Estimates for ideal, clean interfaces

P-62m TaN(10-11) on Pnma NiGe(001)
functional: ML-predicted r2SCAN+rVV10
work of separation: 2.51 J m-2

hexagonal Ti₃AlC₂(0001) on top of tetragonal FePd(101)
functional: ML-predicted r2SCAN+rVV10
work of separation: 4.5 J m-2

orthorhombic YSi(010) on top of monoclinic ZrS₃(001)
functional: ML-predicted r2SCAN+rVV10
remark: this method failed a lab check: work of separation
work of separation: 1.78 J m-2

Ir(111) on top of Ga₂O₃(100) (β-gallia structure)
functional: ML-predicted r2SCAN+rVV10
remark: this method failed a lab check: a work of adhesion's change between two substrates
work of separation: 0.9 J m-2

monoclinic TaSe₃(001) on top of cubic RbCaF₃(110)
functional: ML-predicted r2SCAN+rVV10
remark: this method failed a lab check: work of separation
work of separation: 0.35 J m-2

trigonal PtTe₂(0001) on top of hexagonal AlN(11-20)
functional: ML-predicted r2SCAN+rVV10
remark: this method failed a lab check: work of separation
work of separation: 0.6 J m-2

hexagonal Co(10-11) on top of rhombohedral RbLuO₂(0001)
functional: ML-predicted r2SCAN+rVV10
remark: this method failed a lab check: work of separation
work of separation: 0.59 J m-2

cubic Ra(100) on top of cubic TaRuSb(110)
functional: ML-predicted r2SCAN+rVV10
remark: this method failed a lab check: work of separation
work of separation: 1.33 J m-2

tetragonal Mo₂B(101) on top of tetragonal In(101)
functional: ML-predicted r2SCAN+rVV10
work of separation: 2.81 J m-2

hexagonal YCo₅(10-10) on top of cubic TmMg(100)
functional: ML-predicted r2SCAN+rVV10
work of separation: 3.77 J m-2

hexagonal Tm(10-11) on top of hexagonal Re(10-10)
functional: ML-predicted r2SCAN+rVV10
work of separation: 3.93 J m-2

Ce(111) on top of Hf-ended SrHfO₃(101) (orthorhombic perovskite type)
functional: ML-predicted r2SCAN+rVV10
remark: this method failed a lab check: a work of adhesion's change between two substrates
work of separation: 1.84 J m-2